Estimates, from a fitted model

For each compound: ML-estimated band gap [eV]; ML-estimated average atomic volume [Å³]; ML-estimated Youngs modulus [GPa]
Ag₂Ir₂MgNi₂O₁₀ = 0.51 11.23 118
AgGaS₃Zn = 2.7 20.9 71
Cu₂GeSe₂.₂₂S₀.₇₈ = 1.1 20.8 70
Mn₀.₁Fe₁.₉O₃ = 2.1 10.15 205
GdO₈P₂Y = 7.7 12.14 151
GeLi₂Sc₂Se₆ = 1.7 22.6 55
Ti₀.₉Pr₀.₁O₂ = 3.1 11.13 197
SmScP2RuO10 = 2.2 12.33 143
Al0.01Ga6.99Te10 = 1.1 31.1 42.5
ZnCu₂Sn₀.₂Ge₀.₈S₄ = 2.0 19.00 88
AgCd₀.₉₈Hg₀.₀₂AsS₃ = 2.1 22.0 39.2
O₁₂P₂Se₉ = 3.3 17.50 32.6
KZn4(InO3)3 = 2.7 13.20 126
Ca0.92Cu0.08SnO3 = 3.8 12.30 208
BeTe0.11S0.89 (F-43m) = 3.7 15.27 146
GeHgS2 = 2.1 23.8 32.7
AsMnS₃ = 2.1 21.2 47.8
InSbTe₃ = 0.40 31.4 35.9
WS₁.₉O₀.₁ = 2.1 17.75 103
Sn₀.₃₉Ca₀.₆₁S (Fm3̄m) = 1.9 24.2 79
Br₆H₈O₂Sn = 3.6 18.74 13.8
MnZn2Hg4Te7 = 0.8 30.7 41.6
AgInOTe (Cc) = 0.9 21.1 43.4
Cs₃Sb₂V₀.₂₇Cl₈.₇₃ = 2.1 32.8 17.9